About these data: all values are estimated by a machine-learned model of the named method and are neither calculated nor measured. Some random noise has been added.

At the ML-predicted HSE06 level, the neutral-state binding energy for the first-neighbour pair formed by a single Al interstitial and a single Re atom replacing Ca in CaF2 (Fm-3m) is 2.4 eV.
The ML-predicted r2SCAN+rVV10 data give the relaxed work of adhesion for Ta-ended TaB2(0001) (aluminium diboride structure) covered first with a sheet density of 1.3e15 C atoms per cm² and then with Sn(100) (remark: this method has passed no lab check, and failed one on pairs that react) as 1.3 J/m².
ML-predicted HSE06 binding energy (drop in energy from two distant neutral defects to one neutral pair) for substitutional Sr on the Te site next to Fe on the Te sublattice in monolayer MoTe2: 1.2 eV.
At the ML-predicted r2SCAN level, the segregation energy (final minus initial energy as the dopant leaves the semiconductor interior for the best interface site) for substitutional C on the Ge site at the interface of Ge(110) with an overlayer of Nb2AlC (MAX phase) (remark: an idealized interface) is -1.32 eV.
As for K(110) deposited over 9.9e14 atoms/cm² of Si on FeB-type TiSi(001) (remark: not checked against measurements), the relaxed separation work with ML-predicted r2SCAN comes out at about 1.1 J/m2.
Density functional theory with ML-predicted HSE06 puts the pair binding strength (energy by which the neutral pair lies below its separate neutral constituents) for the Ge-on-Mo substitution next to an extra O atom on the monolayer in monolayer MoSe2 at 0.8 eV.
The value we adopt for the ML-predicted HSE06 binding energy (cost of moving the two defects far apart, all species neutral) of silicon containing the Ta_i defect and an interstitial Al atom as nearest neighbours is about 1.4 eV.
At the ML-predicted r2SCAN level, the interface segregation energy (referenced to the dopant inside the semiconductor, negative if the best interface site attracts it) for Mg on a host lattice site at the HfNi2Si2 (relaxed from COD 1539240)/Si(111) interface (remark: an idealized interface) is -2.5 eV.
With the ML-predicted HSE06 functional, the total binding energy (energy released on assembling the neutral cluster from isolated neutral defects) for the dopant-decorated vacancy As2ZnV in germanium works out to 4.1 eV.
The binding energy that ML-predicted HSE06 assigns to one Cr atom in place of a host Cu atom and the Pt-on-Cu substitution in adjacent positions in the Cu2O (Pn-3m) lattice (remark: all defects neutral) is about 1.7 eV.
